Output of a DFT surrogate (not first-principles results).

ML-r2SCAN+rVV10 predicts that amorphous Al64B36 oxynitride with 27% N (remark: a learned potential made the glass) has an elastic modulus (E) of 144 GPa.